# Machine-learning estimates for materials that may not exist

ML-r²SCAN predicts that Hf2N2Te [Immm, #71] has an electron effective mass of 0.5 m₀. ML-HSE06 with spin-orbit coupling where it matters, over all directions predicts that Mn2As2O7 (manganese pyroarsenate) [R3c, #161] has an electron effective mass of 0.5 m₀. ML-r²SCAN gives LiV3O6(SeO3)2 [P-1] an electron effective mass of 6 m₀. ML-r2SCAN+rVV10 predicts that BaAg2SnTe3Se [P1] has an electron effective mass of 0.4 m₀. ML-r2SCAN+rVV10 gives Tl2YPuSe4 [P2/m, #10] an electron effective mass of 9 m₀. ML-r²SCAN gives YAcO2Se [P4mm, #99] an electron effective mass of 0.4 m₀. ML-r²SCAN predicts that NaZnIrH4 [P2_1/m, #11] has an electron effective mass of 0.6 m₀. ML-r²SCAN gives Ca2DyTaO6 [P2_1/c, #14] an electron effective mass of 1.0 m₀. ML-r2SCAN+rVV10 gives H14C23S4N6 [P4/mbm, #127] an electron effective mass of 5 m₀. ML-r²SCAN gives Ca4GeN4 [C2/c, #15] an electron effective mass of 0.4 m₀. ML-r2SCAN+rVV10 predicts that ordered Rb0.5Li0.5Br [Cmcm, #63] has an electron effective mass of 0.4 m₀. ML-r2SCAN+U gives FeMoF6 [P2/m] an electron effective mass of 7 m₀.